Estimates from a network trained on simulations for materials that may not exist (not simulated directly):

* O5Sr2Y2 (P21/c, No. 14): ML-r2SCAN meta-GGA universal elastic anisotropy index 0.58
* CdCu3S2 (P1, No. 1): ML-r2SCAN meta-GGA universal elastic anisotropy index 1.63
* Cu2Ir3La (P6/mmm, No. 191): ML-r2SCAN meta-GGA universal elastic anisotropy index 0.164
* CeCs2F12Rb2W (P21/c, No. 14): ML-r2SCAN+U universal elastic anisotropy index 0.77
* Ca2InPd3Si4 (Cmmm, No. 65): ML-r2SCAN meta-GGA universal elastic anisotropy index 0.269
* Ta4VIr3 (P4/mmm): ML-r2SCAN meta-GGA universal elastic anisotropy index 0.58
* LaCu (Pnma): ML-r2SCAN meta-GGA universal elastic anisotropy index 0.96
* C3H4KN7O (P-1): ML-r2SCAN+rVV10 universal elastic anisotropy index 4.0